CaRu2O5 [Immm], V_O× defect, O-rich by ML-r²SCAN → defect formation enthalpy ΔH_f 3.04 eV
Ni2Cu8Ga [C2/m], V_Cu× defect, Cu-rich by ML-r²SCAN → defect formation enthalpy ΔH_f 0.93 eV
FeNi [P4/mmm], V_Ni× defect, Ni-rich by ML-r²SCAN → defect formation enthalpy ΔH_f 2.04 eV
CaPdGe [P63/mmc], V_Ca× defect, Ca-rich by ML-r²SCAN → defect formation enthalpy ΔH_f 3.22 eV